Task: estimate the ML-r2SCAN+rVV10 with HSE06 band edges result for Fm-3m Ag(100) on P21/c As2Se3(010) (remark: this method failed a lab check).
Answer: electron barrier 0.84 eV

Task: estimate the ML-DFT (r2SCAN) result for monoclinic ZrNb$_{3}$C$_{3}$As$_{2}$ in P2/m, no. 10.
Answer: bulk modulus 180 GPa

Task: estimate the ML-r2SCAN+rVV10 result for glassy Hf$_{0.43}$Zr$_{0.35}$La$_{0.22}$O$_{1.89}$ (remark: a learned potential made the glass).
Answer: formation energy -3.73 eV/atom

Task: estimate the ML-DFT (r2SCAN) result for a (10$\bar{1}$)-oriented monoclinic Zr$_{2}$PtSi$_{2}$ surface in C2/m, no. 12.
Answer: surface energy 1.99 J/m2

Task: estimate the ML-r2SCAN+rVV10 with HSE06 band edges result for a Br$_{Te}$ center in rhombohedral FrGdTe$_{2}$ in R$\bar{3}$m, no. 166 (remark: further charges may be stable).
Answer: transition level above valence band (+1/0) 1.85 eV

Task: estimate the ML model of the study of adsorption in HSE06+D4 (starting from r2SCAN's structures) result for the (111) surface of Ni2BAl in Fm-3m.
Answer: adsorption energy of HCOO by HSE06+D4 -2.39 eV

Task: estimate the ML-DFT (r2SCAN) result for the (001) surface of BaGaSiN3 in P21.
Answer: surface energy 1.12 J/m2

Task: estimate the ML-r2SCAN+rVV10 result for I4/mmm TiAl3(001) on I-42d ZnSnAs2(110) (remark: this method failed a lab check).
Answer: work of separation 2.04 J/m²